Machine-learning estimates, not calculations

Task: estimate the ML-hybrid DFT (HSE06) result for the Ag–Ge complex (Ag_Cd–Ge_Cd) in zinc-blende cadmium(II) telluride in #216.
Answer: association energy ((Ag_Cd–Ge_Cd)¹⁻ from Ag_Cd¹⁻ + Ge_Cd⁰, energy cost of separating the pair) 0.11 eV

Task: estimate the ML-predicted hybrid DFT (HSE06) result for the Na–Ni complex (Na_C–Ni_Si) in 3C-carborundum in #216.
Answer: association energy ((Na_C–Ni_Si)¹⁻ from Na_C⁰ + Ni_Si¹⁻, energy cost of separating the pair) 2.38 eV

Task: estimate the ML-estimated hybrid DFT (HSE06) result for substitutional N adjacent to a vanadium interstitial in diamond-cubic germanium in #227.
Answer: association energy ((N_Ge–vanadiumᵢ)¹⁺ from N_Ge⁰ + vanadiumᵢ¹⁺, energy cost of separating the pair) 1.72 eV

Q: What does estimated hybrid DFT (HSE06) give for Na on Si's site next to Te on O's site in Si2N2O in Cmc21?
A: The association energy (neutral pair from neutral constituents, energy cost of separating the pair) is 4.13 eV.

Q: What does surrogate DFT (r2SCAN) give for migration of the C interstitial in tin(II) oxide in #129 (tetragonal, doubly positive)?
A: The migration barrier is 1.09 eV.

Task: estimate the ML-DFT (r2SCAN) result for Ti migration by the interstitial mechanism in BeO in P63mc (wurtzite, charge +2).
Answer: migration barrier 1.49 eV

Q: What does ML-estimated hybrid DFT (HSE06) give for the N–Sr complex (N_O–Sr_Si) in α-quartz silicon(IV) oxide in #154?
A: The association energy ((N_O–Sr_Si)¹⁻ from N_O⁰ + Sr_Si¹⁻, energy cost of separating the pair) is 1.94 eV.

Q: What does ML-predicted hybrid DFT (HSE06) give for migration of the Ta interstitial in boron monoarsenide in #216 (zinc-blende, net charge 0)?
A: The migration barrier is 2.71 eV.

Task: estimate the surrogate hybrid DFT (HSE06) result for Sn on Ga's site next to Ta on Ga's site in zinc-blende GaAs in F-43m.
Answer: association energy (E_F at the CBM, energy cost of separating the pair) 0.09 eV

Task: estimate the ML-estimated hybrid DFT (HSE06) result for the Ga–Re complex (Ga_Si–Re_Ge) in zinc-blende Si₀.₅Ge₀.₅ (ordered alloy).
Answer: association energy (neutral pair from neutral constituents, energy cost of separating the pair) 1.56 eV

Q: What does ML-hybrid DFT (HSE06) give for the Ga–O complex (Ga_N–Oᵢ) in β-trisilicon tetranitride in #176 (remark: shallow levels aren't counted)?
A: The (4+/3+) defect level above the top of the valence band is 0.19 eV.

Task: estimate the estimated hybrid DFT (HSE06) result for the Si–Be complex (Si_Zr–Beᵢ) in m-zirconium oxide (remark: shallow levels aren't counted).
Answer: (2+/0) defect level above the top of the valence band 3.95 eV

Task: estimate the ML-estimated hybrid DFT (HSE06) result for the Nb–Sn complex (Nb_Ga–Sn_Ga) in zinc-blende gallium monophosphide in #216 (remark: shallow levels aren't counted).
Answer: (2+/1+) defect level above the top of the valence band 0.74 eV

Task: estimate the ML-DFT (r2SCAN) result for migration of the Se interstitial in hafnium(IV) silicate in #141 (zircon-type, net charge 0).
Answer: migration barrier 0.36 eV

Task: estimate the ML-DFT (r2SCAN) result for migration of the B interstitial in lithium metatantalate in #161 (rhombohedral, singly positive).
Answer: migration barrier 1.12 eV

Task: estimate the ML-predicted DFT (r2SCAN) result for migration of the Sb interstitial in yttrium aluminium garnet in #230 (garnet, singly negative).
Answer: migration barrier 0.72 eV

Q: What does ML-estimated hybrid DFT (HSE06) give for Sc on Zr's site next to interstitial K in HfZrO4 in Pc (an ordered alloy)?
A: The association energy ((Sc_Zr–Kᵢ)⁰ from Sc_Zr¹⁻ + Kᵢ¹⁺, energy cost of separating the pair) is 0.42 eV.

Q: What does estimated hybrid DFT (HSE06) give for the Hf–vacancy complex (Hf_Cu–Vac_Cu) in cuprite (dicopper oxide)?
A: The association energy ((Hf_Cu–Vac_Cu)⁰ from Hf_Cu¹⁺ + Vac_Cu¹⁻, energy cost of separating the pair) is 0.96 eV.

Q: What does ML-estimated DFT (r2SCAN) give for vacancy-mediated Se diffusion on the O sublattice in indium sesquioxide in #206 (bixbyite, doubly positive)?
A: The migration barrier is 2.33 eV.

Q: What does ML-estimated hybrid DFT (HSE06) give for the Al–As complex (Al_Hf–As_O) in baddeleyite-type hafnium dioxide?
A: The association energy ((Al_Hf–As_O)⁰ from Al_Hf¹⁻ + As_O¹⁺, energy cost of separating the pair) is 1.75 eV.

Q: What does ML-estimated hybrid DFT (HSE06) give for the Mg–Ti complex (Mg_Zn–Ti_Ga) in indium gallium zinc oxide in #10 (ordered alloy)?
A: The association energy (E_F at the VBM, energy cost of separating the pair) is 0.05 eV.

Task: estimate the ML-predicted hybrid DFT (HSE06) result for the Y–Mn complex (Y_La–Mnᵢ) in A-lanthanum(III) oxide.
Answer: association energy (neutral pair from neutral constituents, energy cost of separating the pair) 0.25 eV

Task: estimate the ML-predicted hybrid DFT (HSE06) result for Cu on Ti's site next to a vacancy of O in rutile TiO2 in P42/mnm (remark: shallow levels aren't counted).
Answer: (2+/1+) defect level above the top of the valence band 0.44 eV

Q: What does surrogate hybrid DFT (HSE06) give for the Ag–Sb complex (Ag_Si–Sb_Si) in diamond cubic elemental silicon in #227 (remark: shallow levels aren't counted)?
A: The (0/1-) defect level above the top of the valence band is 0.79 eV.

Task: estimate the ML-estimated hybrid DFT (HSE06) result for the P–H complex (P_O–Hᵢ) in alpha-aluminium oxide in #167.
Answer: association energy (neutral pair from neutral constituents, energy cost of separating the pair) 4.78 eV

Q: What does ML-estimated hybrid DFT (HSE06) give for the Be–C complex (Be_Ga–C_Sb) in zinc-blende gallium(III) antimonide in #216?
A: The association energy ((Be_Ga–C_Sb)²⁻ from Be_Ga¹⁻ + C_Sb¹⁻, energy cost of separating the pair) is -0.45 eV.

Task: estimate the ML-hybrid DFT (HSE06) result for the Fe–K complex (Fe_B–Kᵢ) in c-boron nitride (remark: shallow levels aren't counted).
Answer: (2+/1+) defect level above the top of the valence band 0.02 eV

Task: estimate the estimated hybrid DFT (HSE06) result for the N–P complex (N_O–P_Sn) in rutile tin(IV) oxide.
Answer: association energy ((N_O–P_Sn)⁰ from N_O¹⁻ + P_Sn¹⁺, energy cost of separating the pair) 0.87 eV

Q: What does ML-predicted hybrid DFT (HSE06) give for the Ta–vacancy complex (Ta_Y–Vac_Y) in cubic yttrium(III) oxide in #206?
A: The association energy (E_F at midgap, energy cost of separating the pair) is 1.96 eV.

Task: estimate the ML-hybrid DFT (HSE06) result for Mg on Ga's site next to interstitial Ni in β-Ga2O3 in C2/m.
Answer: association energy (neutral pair from neutral constituents, energy cost of separating the pair) 3.2 eV

Task: estimate the ML-DFT (r2SCAN) result for Cr migration by the vacancy mechanism in Rh in Fm-3m (fcc, on Rh's site, paired with a vacancy of Rh).
Answer: migration barrier 1.7 eV

Q: What does estimated hybrid DFT (HSE06) give for the Al–Ti complex (Al_Ge–Ti_Ge) in alpha-quartz germanium oxide?
A: The association energy ((Al_Ge–Ti_Ge)¹⁻ from Al_Ge¹⁻ + Ti_Ge⁰, energy cost of separating the pair) is -0.03 eV.